Estimates for ideal, clean interfaces

ZrN (100) (Fm-3m) deposited on PtSi (101) (Pnma)
functional: ML-r2SCAN+rVV10
interfacial work of separation: 2.4 J/m^2

Pm-3m TmIn3(100) on P63/mmc NbSe2(0001)
functional: ML-r2SCAN+rVV10
interfacial work of separation: 1.5 J/m^2

Pnma PbCl2(101) on R-3m RbTbS2(10-14)
functional: ML-r2SCAN+rVV10
interfacial work of separation: 0.5 J/m^2

Cu3Au (100) (Pm-3m) deposited on Ni (100) (Fm-3m)
functional: ML-r2SCAN+rVV10
interfacial work of separation: 4 J/m^2

BaNbO3 (100) (Pm-3m) deposited on NdHg (110) (Pm-3m)
functional: ML-r2SCAN+rVV10
interfacial work of separation: 1.9 J/m^2

Mo2C (010) (Pbcn) deposited on Cu (100) (Fm-3m)
functional: ML-r2SCAN+rVV10
interfacial work of separation: 3.6 J/m^2

TiN(001) on Ga2O3(11−20) (corundum structure)
functional: ML-r2SCAN+rVV10
remark: this method failed a lab check: a work of adhesion's change between two substrates
interfacial work of separation: 1.6 J/m^2

Cr3Si (100) (Pm-3n) deposited on ScPt (110) (Pm-3m)
functional: ML-r2SCAN+rVV10
interfacial work of separation: 3.3 J/m^2

Ta5B6 (010) (Cmmm) deposited on TiAlN2 (001) (P4/mmm) [rock salt (100)]
functional: ML-r2SCAN+rVV10
interfacial work of separation: 3.4 J/m^2

Ta (110) (Im-3m) deposited on MgAu (100) (Pm-3m)
functional: ML-r2SCAN+rVV10
interfacial work of separation: 3.3 J/m^2

Ti2GaC (0001) (P63/mmc) deposited on Mg4Ta2O9 (0001) (P-3c1)
functional: ML-r2SCAN+rVV10
remark: this method failed a lab check: work of separation
interfacial work of separation: 2.5 J/m^2

NiMnSb (100) (F-43m) deposited on CsPbBr3 (100) (Pm-3m)
functional: ML-r2SCAN+rVV10
remark: this method failed a lab check: work of separation
interfacial work of separation: 1.1 J/m^2

Cd (10-11) (P63/mmc) deposited on CaSe (100) (Fm-3m)
functional: ML-r2SCAN+rVV10
remark: this method failed a lab check: work of separation
interfacial work of separation: 0.5 J/m^2

Pa-3 CuS2(110) on Pm-3n V3Si(110)
functional: ML-r2SCAN+rVV10
interfacial work of separation: 5.1 J/m^2

P-6m2 ZrTe(11-20) on P-3m1 Sb2Te(0001)
functional: ML-r2SCAN+rVV10
interfacial work of separation: 0.9 J/m^2

Fm-3m ThSe(100) on Fm-3m NdSe(100)
functional: ML-r2SCAN+rVV10
interfacial work of separation: 1.5 J/m^2

R-3m Pt2Te3(0001) on P6/mmm FeSn(0001)
functional: ML-r2SCAN+rVV10
interfacial work of separation: 1.1 J/m^2

Ti (0001) deposited on Sr-terminated SrVO3 (001) (cubic perovskite type)
functional: ML-r2SCAN+rVV10
remark: this method has passed no lab check, and failed one on pairs that react
interfacial work of separation: 1.8 J/m^2

Nb (110) deposited on SnO2-terminated BaSnO3 (001) (cubic perovskite type)
functional: ML-r2SCAN+rVV10
remark: this method failed a lab check: a work of adhesion's change between two substrates
interfacial work of separation: 3.5 J/m^2

ZrNi3 (0001) (P63/mmc) deposited on LaZn (100) (Pm-3m)
functional: ML-r2SCAN+rVV10
interfacial work of separation: 3.1 J/m^2

YMg (110) (Pm-3m) deposited on CaTe (100) (Fm-3m)
functional: ML-r2SCAN+rVV10
remark: this method failed a lab check: work of separation
interfacial work of separation: 0.8 J/m^2

PtP2 (100) (Pa-3) deposited on BaWO4 (001) (I41/a)
functional: ML-r2SCAN+rVV10
interfacial work of separation: 0.8 J/m^2

BaAg5 (0001) (P6/mmm) deposited on Na2Te (111) (Fm-3m)
functional: ML-r2SCAN+rVV10
remark: this method failed a lab check: work of separation
interfacial work of separation: 0.5 J/m^2

Fm-3m Ag(111) on Im-3m Nb(100)
functional: ML-r2SCAN+rVV10
interfacial work of separation: 2.7 J/m^2